# Output of a DFT surrogate for materials that may not exist

RhGa2Ta3 [Fm-3m] by ML-r²SCAN -> mean linear CTE at 300 K 7.8 ppm/°C
Mo2MgRb2O8 [R-3m] by ML-HSE -> high-frequency relative permittivity 2.74